Surrogate-model predictions

hexagonal GaN (10-10) on a tetragonal Cu2ZnGeS4 (001) substrate was studied in surrogate r²SCAN+rVV10, where its ideal work of separation (W_sep) equals 0.88 J m⁻².
t-ZrO2 (100) on a scheelite-type SrZnF4 (001) substrate was studied in surrogate r²SCAN+rVV10, where its ideal work of separation (W_sep) equals 1.4 J m⁻².
hexagonal Ti (0001) on a cubic LaRu2 (100) substrate was studied in surrogate r²SCAN+rVV10, where its ideal work of separation (W_sep) equals 4.26 J m⁻².
Within surrogate r²SCAN+rVV10, a Sr (111)/C40-type TaSi2 (10−11) stack (remark: this method has passed no lab check, and failed one on pairs that react) is found to have a separation work of 1.98 J m⁻².
P-6m2 WN(0001) on I4/mcm CuAl2(211) was studied in surrogate r²SCAN+rVV10, where its ideal work of separation (W_sep) equals 4.89 J m⁻².
Within surrogate r²SCAN+rVV10, B2 SmRh (111) on a trigonal BaMg2Bi2 (0001) substrate (remark: this method failed a lab check: work of separation) is found to have an ideal work of separation (W_sep) of 2.04 J m⁻².
tetragonal Ti3Ge (110) on an A15 Nb3Au (110) substrate was studied in surrogate r²SCAN+rVV10, where its ideal work of separation (W_sep) equals 3.92 J m⁻².
hexagonal PtSn (10-10) on a tetragonal K2PdCl4 (100) substrate was studied in surrogate r²SCAN+rVV10 (remark: this method failed a lab check: work of separation), where its ideal work of separation (W_sep) equals 0.36 J m⁻².
Within surrogate r²SCAN+rVV10, hexagonal PdTe (10-10) on a tetragonal Pt2Si (100) substrate is found to have an ideal work of separation (W_sep) of 1.49 J m⁻².
Within surrogate r²SCAN+rVV10, tetragonal NbP (001) on a rhombohedral AgScO2 (01-12) substrate (remark: this method failed a lab check: work of separation) is found to have an ideal work of separation (W_sep) of 2.93 J m⁻².
Within surrogate r²SCAN+rVV10, tetragonal NbAs (103) on an orthorhombic V6Si5 (010) substrate is found to have an ideal work of separation (W_sep) of 2.77 J m⁻².
Within surrogate r²SCAN+rVV10, rhombohedral HgIn (01-12) on a tetragonal BaTiO3 (210) substrate (remark: this method failed a lab check: work of separation) is found to have an ideal work of separation (W_sep) of 0.91 J m⁻².
tetragonal Hf2Si (001) on a hexagonal TlInS2 (0001) substrate was studied in surrogate r²SCAN+rVV10 (remark: this method failed a lab check: work of separation), where its ideal work of separation (W_sep) equals 0.9 J m⁻².
Within surrogate r²SCAN+rVV10, α-Co2Si (001) on a L12 ThRh3 (111) substrate is found to have an ideal work of separation (W_sep) of 4.02 J m⁻².
Within surrogate r²SCAN+rVV10, tetragonal TaAs (103) on a tetragonal WSi2 (101) substrate is found to have an ideal work of separation (W_sep) of 2.07 J m⁻².
Within surrogate r²SCAN+rVV10, CuAu-I-type MnPt (101) on a face-centered cubic Pd (100) substrate is found to have an ideal work of separation (W_sep) of 3.97 J m⁻².